Estimates for ideal, clean interfaces

| crystal | method | work of separation W_sep [J m⁻²] |
|---|---|---|
| Ti₂N(210) (P4₂/mnm) covered by ScAl₃(100) (Pm-3m) | surrogate r2SCAN+rVV10 | 3.42 |